Approximate values from a learned model for known or invented materials.

Sc2Hf5Zr5 (C2/m) was studied in ML-DFT (r2SCAN), where its first (lowest) plasmon energy equals 15.1 eV.

InGa2Si4 (Cmmm) was studied in ML-DFT (r2SCAN), where its first (lowest) plasmon energy equals 15.0 eV.

Within ML-DFT (r2SCAN), Sc₁₁Ti₂Ga₉Pt₈ (Pm, monoclinic) is found to have a first (lowest) plasmon energy of 14.5 eV.

Within ML-DFT (r2SCAN), Hf₅Si₃B (R3m, rhombohedral) is found to have a first (lowest) plasmon energy of 18.6 eV.

ZrTi₃₈Al₁₄Zn₇ (Cmmm, orthorhombic) was studied in ML-DFT (r2SCAN), where its first (lowest) plasmon energy equals 16.3 eV.

MgPt₂Cu (P4/mmm, tetragonal) was studied in ML-DFT (r2SCAN), where its first (lowest) plasmon energy equals 17.9 eV.

La₂PtZn₃Ga₄ (P4̄m2, tetragonal) was studied in ML-DFT (r2SCAN), where its first (lowest) plasmon energy equals 13.2 eV.

Within ML-DFT (r2SCAN), Sr₃Al₂Ga₄ (C2/m, monoclinic) is found to have a first (lowest) plasmon energy of 11.9 eV.

Within ML-DFT (r2SCAN), SrCu3Sn5 (Cmcm) is found to have a first (lowest) plasmon energy of 13.0 eV.

La₆Ce₂Mg₃Ti₉Os₁₆ (R3̄m, rhombohedral) was studied in ML-DFT (r2SCAN), where its first (lowest) plasmon energy equals 13.2 eV.

Within ML-DFT (r2SCAN), Hf6MnCd3Pd2 (Fm-3m) is found to have a first (lowest) plasmon energy of 13.5 eV.

Within ML-DFT (r2SCAN), ordered Ba₅In₂.₅Ga₂.₅As (P3m1, trigonal) is found to have a first (lowest) plasmon energy of 10.0 eV.

NdZr2Yb (Pmma) was studied in ML-DFT (r2SCAN), where its first (lowest) plasmon energy equals 12.4 eV.

NbAs₂Se (C2/m, monoclinic) was studied in ML-DFT (r2SCAN), where its first (lowest) plasmon energy equals 20.1 eV.

La₄SnSbSe₂ (P2/m, monoclinic) was studied in ML-r²SCAN+rVV10, where its first (lowest) plasmon energy equals 11.4 eV.

Within ML-DFT (r2SCAN), Sc3HfZrCN4 (P63mc) is found to have a first (lowest) plasmon energy of 7.9 eV.